| crystal | space group | method | ωp [eV] |
|---|---|---|---|
| cubic intermetallic Pd6PtCu | F-43m, cubic | ML-r2SCAN meta-GGA | 5.31 |